Estimates, from a fitted model

# ML-estimated compression modulus [gigapascals]; ML-estimated melting point [kelvins]; ML-estimated Debye temperature Θ_D [K]
Ca₂BiMoO₆, 66, 1507, 339
EuIr₂, 174, 2123, 216
Rb₃LaCrSb₃S₉, 31.5, 1024, 211
SF₂O₂, 8.2, 205, 190
Zr₀.₂Ti₀.₈, 98, 1669, 321
Sn₂Ge, 54, 658, 241
LaOs₀.₆Ru₁.₄Al₉.₇₄, 108, 1641, 408
orthorhombic Hf₃GeN (Cmcm, no. 63), 178, 2424, 322
BaPBrO₃, 48.8, 1303, 284
CdSc₂O₄, 171, 2269, 486
LaHO₂, 78, 1530, 341
Gd₂W₂O₇, 164, 2055, 408
CsGdO2, 76, 1905, 282
Rb4Sn3O6, 30.4, 1047, 230
cubic Fe₀.₃₈Mn₀.₆₂ (Fm3̄m, no. 225), 122, 1497, 437
InCl3, 13.4, 681, 166